{"formula": "technetium(10-11) [P6_3/mmc] on top of BaMoO3(110) [Pm-3m]", "xc": "ML-r2SCAN+rVV10", "remark": "this method failed a lab check", "ideal work of separation (W_sep) [J m⁻²]": 2.47}
{"formula": "Ti5Os4Mg intermetallic", "sg": "P4/mmm", "xc": "ML-DFT-r2SCAN", "ΔE_f [eV atom⁻¹]": -0.62}